amorphous Zn37.6Si8.3O54.1
functional: ML-r2SCAN+rVV10
remark: a learned potential made the glass
density (d): 4.83 g/cm^3

amorphous TiCoP (atomic ratio Ti:Co:P = 71:13:16)
functional: ML-r²SCAN
remark: a learned potential made the glass
density (d): 5.10 g/cm^3

amorphous GeSiSe (atomic ratio Ge:Si:Se = 36:4:60)
functional: ML-r2SCAN+rVV10
remark: a learned potential made the glass
density (d): 4.35 g/cm^3

amorphous Fe0.5B0.23Co0.21Zr0.06
functional: ML-r²SCAN
remark: a learned potential made the glass
density (d): 7.46 g/cm^3

amorphous Zr26.4Sr4.6Al4.6O64.3
functional: ML-r2SCAN+rVV10
remark: a learned potential made the glass
density (d): 5.06 g/cm^3

amorphous C77Si23 oxide
functional: ML-r2SCAN+rVV10
remark: a learned potential made the glass
density (d): 2.62 g/cm^3

amorphous GeAsSbSe (atomic ratio Ge:As:Sb:Se = 5:17:8:70)
functional: ML-r2SCAN+rVV10
remark: a learned potential made the glass
density (d): 4.51 g/cm^3

amorphous Si84Ba16 oxynitride with 36% N
functional: ML-r2SCAN+rVV10
remark: a learned potential made the glass
density (d): 3.20 g/cm^3

amorphous Zn49Ga39Sn12 oxide
functional: ML-r2SCAN+rVV10
remark: a learned potential made the glass
density (d): 5.60 g/cm^3

amorphous Ta27.7La1.2O71.1
functional: ML-r2SCAN+rVV10
remark: a learned potential made the glass
density (d): 7.45 g/cm^3

amorphous Al23.8Sc11.3Si8.2O31.7N24.9
functional: ML-r2SCAN+rVV10
remark: a learned potential made the glass
density (d): 3.24 g/cm^3

amorphous Ti23.7Hf9.7O66.7
functional: ML-r2SCAN+rVV10
remark: a learned potential made the glass
density (d): 5.67 g/cm^3

amorphous Ti0.67Ga0.27Ge0.06Ox
functional: ML-r2SCAN+rVV10
remark: a learned potential made the glass
density (d): 4.23 g/cm^3

amorphous Si71B29 oxynitride with 45% N
functional: ML-r2SCAN+rVV10
remark: a learned potential made the glass
density (d): 2.43 g/cm^3

amorphous CoNbB (atomic ratio Co:Nb:B = 80:9:11)
functional: ML-r²SCAN
remark: a learned potential made the glass
density (d): 8.64 g/cm^3

amorphous Si82Hf18 oxide
functional: ML-r2SCAN+rVV10
remark: a learned potential made the glass
density (d): 3.25 g/cm^3

amorphous NiWHf (atomic ratio Ni:W:Hf = 61:33:6)
functional: ML-r²SCAN
remark: a learned potential made the glass
density (d): 13.87 g/cm^3

amorphous W7N3
functional: ML-r²SCAN
remark: a learned potential made the glass
density (d): 16.16 g/cm^3

amorphous Ta14.5Si11.7Ti4.6O69.1
functional: ML-r2SCAN+rVV10
remark: a learned potential made the glass
density (d): 5.04 g/cm^3

amorphous Pb20.8In14.6Al8.8O55.8
functional: ML-r2SCAN+rVV10
remark: a learned potential made the glass
density (d): 7.06 g/cm^3

amorphous Ge31Si10Bi59
functional: ML-r2SCAN+rVV10
remark: a learned potential made the glass
density (d): 6.86 g/cm^3

amorphous Si33.4Hf4.1O37.5N25
functional: ML-r2SCAN+rVV10
remark: a learned potential made the glass
density (d): 3.41 g/cm^3

amorphous Si21.4La20.5O27.3N30.8
functional: ML-r2SCAN+rVV10
remark: a learned potential made the glass
density (d): 4.96 g/cm^3

amorphous In7S66Te27
functional: ML-r2SCAN+rVV10
remark: a learned potential made the glass
density (d): 3.70 g/cm^3

amorphous Ag27Te55S18
functional: ML-r2SCAN+rVV10
remark: a learned potential made the glass
density (d): 6.33 g/cm^3

amorphous Na32.3Bi20.6O47.1
functional: ML-r2SCAN+rVV10
remark: a learned potential made the glass
density (d): 5.81 g/cm^3

amorphous B29.7Mg6.2Al5.4O58.8
functional: ML-r2SCAN+rVV10
remark: a learned potential made the glass
density (d): 2.20 g/cm^3

amorphous NiNbSi (atomic ratio Ni:Nb:Si = 51:23:26)
functional: ML-r²SCAN
remark: a learned potential made the glass
density (d): 7.69 g/cm^3

amorphous Fe73P22Ni5
functional: ML-r²SCAN
remark: a learned potential made the glass
density (d): 7.15 g/cm^3

amorphous InAgSiSe (atomic ratio In:Ag:Si:Se = 33:16:7:44)
functional: ML-r2SCAN+rVV10
remark: a learned potential made the glass
density (d): 6.06 g/cm^3

amorphous Al25.8Si7.7La5O61.5
functional: ML-r2SCAN+rVV10
remark: a learned potential made the glass
density (d): 3.51 g/cm^3

amorphous Sn44Al32Sb24 oxide
functional: ML-r2SCAN+rVV10
remark: a learned potential made the glass
density (d): 5.62 g/cm^3